Output of a DFT surrogate.

| crystal | symmetry | case | method | remark | result |
|---|---|---|---|---|---|
| Pm-3m ErMg(100) on Fd-3m MgAl2O4(100) | - | - | ML-r2SCAN+rVV10 with HSE06 band edges | this method failed a lab check; 4f levels left out | barrier height ΦBn 2.23 eV |
| amorphous nickel-tungsten-tantalum-boron (32 at.% Ni, 16 at.% W, 10 at.% Ta and 42 at.% B) | - | - | ML-r2SCAN meta-GGA | a learned potential made the glass; the modulus is about 15% above a fully relaxed glass's | Young's modulus (Y) 233 GPa |
| tetragonal Pb2FeMoO6 | #87 | neutral vacancy on the O sublattice, O-rich conditions | ML-r2SCAN meta-GGA | - | formation energy E_f 3.62 eV |
| Al27Zn6Ga18Au4 | Cmmm | Al and Zn on each other's sites, charge: 0 | ML-r2SCAN meta-GGA | - | close anti-site pair energy -0.06 eV |
| orthorhombic Ba2CdO3 | #62 | (021) face, from the bulk band edges | ML-r2SCAN meta-GGA | - | valence band maximum below the vacuum level 3.62 eV |
| amorphous Fe53Co23B8Si16 | - | - | ML-r2SCAN meta-GGA | a learned potential made the glass; the modulus is about 15% above a fully relaxed glass's | Young's modulus (Y) 165 GPa |
| Td-WTe2/ML MoSe2 contact | - | - | ML-r2SCAN+rVV10 | - | unrelaxed W_sep 0.27 J/m² |
| orthorhombic CePd5Ge3 | #62 | (001) face | ML-r2SCAN meta-GGA | - | workfunction 3.84 eV |
| amorphous SiO2/HfO2 with an oxide layer of 50% Ge and 50% Dy | - | - | ML-r2SCAN meta-GGA | a learned potential made the glass; this method failed a lab check; the HfO2 is largely crystalline | threshold-voltage change (ΔVTH) -0.198 V |
| film of Sr(111) on Si3N4(10−10) (α-silicon nitride type) | - | - | ML-r2SCAN+rVV10 | this method failed a lab check | work of separation 2.44 J/m² |
| monoclinic KMgInP2 | #12 | In diffusion via vacancies, ion charge: 3, path: the easiest | ML-r2SCAN+rVV10 on a learned potential's paths | - | migration barrier Em 1.09 eV |
| cubic Be3Sb2 | #206 | Be_i diffusion, ion charge: 2, path: the easiest | ML-HSE06 on a learned potential's paths | - | migration barrier Em 0.46 eV |
| monoclinic Sc2Cr2C3 | #12 | - | ML-r2SCAN meta-GGA | - | shear modulus μ 98 GPa |
| Li4SiS4 | Cmcm | (100) surface | ML-r2SCAN meta-GGA | - | surface energy 0.34 J/m² |
| orthorhombic K3IO5 | #63 | Sr-on-O substitution | ML-r2SCAN with HSE06 band edges | further charges may be stable | acceptor ionization energy (0/-1) 3.03 eV |
| In0.5625Al0.3125Ga0.125As/Al0.4375Ga0.5625As0.0625Sb0.9375 on a (001) GaSb substrate | - | - | ML-HSE06 with spin–orbit coupling | this method failed a lab check | barrier height for holes going from In0.5625Al0.3125Ga0.125As to Al0.4375Ga0.5625As0.0625Sb0.9375 -0.40 eV |
| a-Si18.8La12.8Ti3.9O64.5 | - | - | ML-r2SCAN meta-GGA | a learned potential made the glass | predicted band gap including tail states 3.59 eV |
| cubic Be3Fr4Ge3O12S | #218 | T = 300 K | ML-r2SCAN+U | - | monoisotopic lattice thermal conductivity 1.44 W/m·K |
| tetragonal ordered Sr0.5Ca0.5RuRhC2 | #119 | (001) face | ML-RPBE | - | Ead of O using RPBE -0.81 eV |
| tetragonal Hf2TiGeO8 | #82 | - | ML-r2SCAN meta-GGA | - | electronic part of the relative permittivity (εel) 4.88 |
| tetragonal HfNb6Pb | #123 | (001) face | an ML model of the study of adsorption in HSE06+D4 (starting from r2SCAN's structures) | - | energy of adsorption of CO from the D4-corrected HSE06 hybrid functional -3.53 eV |
| amorphous Ta61Zr29Hf10 oxide | - | - | ML-r2SCAN meta-GGA | a learned potential made the glass | εs 20.0 |
| tetragonal Zn3Sb2As4 | #96 | S-on-As substitution | ML-r2SCAN with HSE06 band edges | further charges may be stable | ε(+1/0) − Ev 1.15 eV |
| LaAlMoO6 | P312 | - | ML-r2SCAN meta-GGA | - | E_f -2.94 eV/atom |
| film of Cd(0001) on aluminium diboride-structured ScB2(10−11) | - | - | ML-r2SCAN+rVV10 | this method failed a lab check | work of separation 1.64 J/m² |
| a-Mg23.5Si10.2Al9O57.4 | - | - | ML-r2SCAN meta-GGA | a learned potential made the glass | ΔEf -2.95 eV/atom |
| tetragonal SrRuGa | #129 | - | ML-r2SCAN meta-GGA | - | predicted bandgap 0.00 eV |
| rhombohedral GeSb2Te4(0001)/tetragonal Bi2O2Se(112) | - | - | ML-r2SCAN+rVV10 with HSE06 band edges | - | barrier height for holes going from GeSb2Te4 to Bi2O2Se 0.58 eV |
| Ta2MnSnO6 | P4/mmm | - | ML-r2SCAN+U and PBEsol+U | - | static εr 114 |
| monoclinic CsMnTl5CdCl10 | #11 | - | ML-HSE06 hybrid DFT | - | predicted bandgap 3.83 eV |
| orthorhombic YF3 | #63 | - | ML-r2SCAN meta-GGA | - | static εr 9.1 |
| rhombohedral Sb | #166 | isolated Se solute atom | ML-r2SCAN+rVV10 | - | ΔH_sol (elemental solute reference) -0.07 eV |